Machine-learning estimates, not calculations

## Bi₂O₂Se(103) covered by LaCu₂(10-10)
surrogate r2SCAN+rVV10 results
remark: this method failed a lab check: work of separation
work of separation W_sep: 2.1 J m⁻²

## Cu(111) covered by TaO₂(110)
surrogate r2SCAN+rVV10 results
work of separation W_sep: 1.5 J m⁻²

## LiGa(110) covered by fcc Co(111)
surrogate r2SCAN+rVV10 results
work of separation W_sep: 2.9 J m⁻²

## CuPN₂(110) covered by MgAu(100)
surrogate r2SCAN+rVV10 results
remark: this method failed a lab check: work of separation
work of separation W_sep: 2.2 J m⁻²

## BaSnF₆(11-20) covered by ZrN(100)
surrogate r2SCAN+rVV10 results
remark: this method failed a lab check: work of separation
work of separation W_sep: 2.1 J m⁻²

## P42/mnm GeO2(110) on Pm-3m Na3OCl(110)
surrogate r2SCAN+rVV10 results
work of separation W_sep: 0.8 J m⁻²

## Fm-3m BaO(100) on R-3m Ca2AsI(10-14)
surrogate r2SCAN+rVV10 results
work of separation W_sep: 0.6 J m⁻²

## Na₂PtO₂(001) covered by HfSe₃(101)
surrogate r2SCAN+rVV10 results
work of separation W_sep: 0.5 J m⁻²

## Amm2 BaTiO3(100) on Fd-3m ZnCr2O4(100)
surrogate r2SCAN+rVV10 results
work of separation W_sep: 2.1 J m⁻²

## monoclinic BiVO₄(010) covered by TiS₃(001)
surrogate r2SCAN+rVV10 results
work of separation W_sep: 0.3 J m⁻²

## Ta₃N₅(001) covered by SrZn₂P₂(0001)
surrogate r2SCAN+rVV10 results
work of separation W_sep: 1.4 J m⁻²

## Rb₂P₃(001) covered by InI(010)
surrogate r2SCAN+rVV10 results
work of separation W_sep: 0.3 J m⁻²

## NaMgF₃(101) covered by BaO(100)
surrogate r2SCAN+rVV10 results
work of separation W_sep: 1.5 J m⁻²

## PbClF(001) covered by CoGa(110)
surrogate r2SCAN+rVV10 results
remark: this method failed a lab check: work of separation
work of separation W_sep: 0.4 J m⁻²

## Na₂PtO₂(011) covered by LiCoO₂(0001)
surrogate r2SCAN+rVV10 results
work of separation W_sep: 1.7 J m⁻²

## NiB(111) covered by Y₂C(0001)
surrogate r2SCAN+rVV10 results
work of separation W_sep: 3.4 J m⁻²

## Nb₂GaC(0001) covered by Ca(100)
surrogate r2SCAN+rVV10 results
work of separation W_sep: 2.1 J m⁻²

## Hf₃AlN(021) covered by Bi(01-15)
surrogate r2SCAN+rVV10 results
work of separation W_sep: 1.9 J m⁻²

## Ag₂BaS₂(0001) covered by TaIr₃(110)
surrogate r2SCAN+rVV10 results
remark: this method failed a lab check: work of separation
work of separation W_sep: 2.3 J m⁻²

## La(111) on NiSi2(110) (fluorite structure)
surrogate r2SCAN+rVV10 results
remark: this method has passed no lab check, and failed one on pairs that react
work of separation W_sep: 2.8 J m⁻²

## Fm-3m Pd(100) on I-42d ZnSnAs2(110)
surrogate r2SCAN+rVV10 results
remark: this method failed a lab check: work of separation
work of separation W_sep: 3 J m⁻²

## Pm-3m Na3OCl(110) on P-4m2 CdZnTe2(100) [zincblende (110)]
surrogate r2SCAN+rVV10 results
work of separation W_sep: 0.8 J m⁻²

## cubic CuI(110) covered by NdMg₂(110)
surrogate r2SCAN+rVV10 results
remark: this method failed a lab check: work of separation
work of separation W_sep: 1.4 J m⁻²

## Fm-3m CsF(100) on Fdd2 Ba3P4(110)
surrogate r2SCAN+rVV10 results
work of separation W_sep: 0.4 J m⁻²

## Bi₂O₂Se(112) covered by InVO₄(010)
surrogate r2SCAN+rVV10 results
work of separation W_sep: 1.1 J m⁻²

## IrSi(010) covered by Sn(110)
surrogate r2SCAN+rVV10 results
work of separation W_sep: 2.3 J m⁻²

## LiO(11-20) covered by Cs₂PbCl₆(110)
surrogate r2SCAN+rVV10 results
work of separation W_sep: 0.6 J m⁻²

## ZnAs₂(100) covered by Gd₂BiO₂(001)
surrogate r2SCAN+rVV10 results
remark: this method failed a lab check: work of separation
work of separation W_sep: 1.4 J m⁻²

## Ga₄GeO₈(001) covered by hexagonal MoTe₂(0001)
surrogate r2SCAN+rVV10 results
work of separation W_sep: 0.4 J m⁻²

## MgO(100) covered by LiAlSi(100)
surrogate r2SCAN+rVV10 results
work of separation W_sep: 1 J m⁻²

## GaSb(110) covered by LiAlSi(110)
surrogate r2SCAN+rVV10 results
work of separation W_sep: 1.6 J m⁻²

## Ta₂B(211) covered by NiAl(110)
surrogate r2SCAN+rVV10 results
work of separation W_sep: 4.2 J m⁻²